| crystal | symmetry | case | theory | remark | result |
|---|---|---|---|---|---|
| lanthanum vanadate (LaVO4) | I4_1/a | vacancy-mediated oxygen self-diffusion, ion charge: -2, path: the easiest | ML-HSE06 on a learned potential's paths | - | migration barrier 0.51 eV |
| Mn2V18GaCo2Re | F4132 | - | ML-r²SCAN | - | Drude plasma energy ħΩ_p 2.21 eV |
| zirconia–largely disordered NiMg interface, with 4.5 O/nm² at the interface | - | - | ML-r²SCAN | a learned potential made the glass; this method failed a lab check | effective work function (EWF) 3.67 eV |
| RhGe on GaAs(110) | - | - | ML-r²SCAN | - | interfacial energy 0.95 J/m2 |
| LaIr4Si2 | P4_2/mnm | - | ML-r²SCAN | - | Drude plasma energy ħΩ_p 3.30 eV |
| Se-S-Ge-Te glass (25 at.% S, 24 at.% Ge and 19 at.% Te, balance Se) | - | - | ML-r2SCAN with HSE06's shift | a learned potential made the glass; this method failed a lab check | estimated optical gap E_opt from Tauc extrapolation 1.38 eV |
| CaY14ZrSe6S18 | C2 | - | ML-r²SCAN | - | E_form -2.30 eV/atom |
| Ba5P3O12Cl | P6_3/m | - | ML-r²SCAN | - | hole effective mass m_p* 7.3 m₀ |
| calcium metasilicate (CaSiO3) | P2_1/c | Na_Ca defect, in the growth environment that most promotes this defect | ML-r2SCAN with HSE06 band edges | further charges may be stable | defect formation energy at mid-gap -0.06 eV |
| Bi2SnS4 | R-3m | - | ML-r2SCAN+rVV10 | - | estimated electronic band gap 0.78 eV |
| CuScSnSe3 | Pnma | (0 0 1) facet | ML-r²SCAN | - | surface energy σ 0.26 J/m2 |
| B:H glass (21 at.% H, 2.495 g/cm3) | - | - | ML-r2SCAN+rVV10 | a learned potential made the glass | Young's modulus 413 GPa |